Rough figures, taken from calculations and perturbed at random

Q: What does approximate HSE06 give for a phosphorus–scandium defect pair (P_Si–Sc_Si) in 4H-carborundum (P6_3mc, #186)?
A: The (1+/0) defect level above the top of the valence band is 0.26 eV.

Task: estimate the approximate HSE06 result for a vacancy–vacancy defect pair (v_O–v_Y) in cubic yttrium(III) oxide (Ia-3, #206).
Answer: (2−/3−) defect level above the top of the valence band 6.2 eV